Surrogate-model predictions for real and hypothetical materials (not simulated directly).

At the ML-HSE06 hybrid DFT level, amorphous Si20Ga8Te72 (remark: a learned potential made the glass) shows a predicted E_gap (excl. tail states) of 1.57 eV.

At the ML-r2SCAN+D3 level, amorphous As37Te63 (remark: a learned potential made the glass) shows a predicted E_gap (excl. tail states) of 0.96 eV.

At the ML-HSE06 hybrid DFT level, amorphous Ti60Si34La6 oxide (remark: a learned potential made the glass) shows a predicted band gap including tail states of 4.28 eV.

At the ML-r2SCAN meta-GGA level, amorphous aluminum strontium silicon oxide (Al0.85Sr0.09Si0.06O1.485) (remark: a learned potential made the glass) shows a predicted band gap including tail states of 4.12 eV.

According to ML-HSE06 hybrid DFT, a-SiScON (28.2 at.% Si, 9.4 at.% Sc, 46.2 at.% O and 16.2 at.% N) (remark: a learned potential made the glass) has a predicted band gap including tail states of 4.40 eV.

At the ML-HSE06 hybrid DFT level, a-YSiON (21.6 at.% Y, 19.2 at.% Si, 36.1 at.% O and 23.1 at.% N) (remark: a learned potential made the glass) shows a predicted band gap including tail states of 4.16 eV.

According to ML-HSE06 hybrid DFT, amorphous Si82Y18 oxynitride with 12% N (remark: a learned potential made the glass) has a predicted band gap including tail states of 5.00 eV.

At the ML-r2SCAN+D3 level, amorphous As25S46Se29 (remark: a learned potential made the glass) shows a predicted E_gap (excl. tail states) of 1.90 eV.

According to ML-HSE06 hybrid DFT, a-SiScON (26.8 at.% Si, 12.1 at.% Sc, 39.7 at.% O and 21.4 at.% N) (remark: a learned potential made the glass) has a predicted band gap including tail states of 4.23 eV.

At the ML-r2SCAN meta-GGA level, a-TaON (31.3 at.% Ta, 49.5 at.% O and 19.2 at.% N) (remark: a learned potential made the glass) shows a predicted band gap including tail states of 2.55 eV.

According to ML-HSE06 hybrid DFT, a-AlSiTaON (17.6 at.% Al, 14.5 at.% Si, 6.1 at.% Ta, 43.9 at.% O and 17.9 at.% N) (remark: a learned potential made the glass) has a predicted band gap including tail states of 3.83 eV.

According to ML-r2SCAN meta-GGA, a-GaTiON (31.5 at.% Ga, 9.4 at.% Ti, 44.9 at.% O and 14.2 at.% N) (remark: a learned potential made the glass) has a predicted band gap including tail states of 2.50 eV.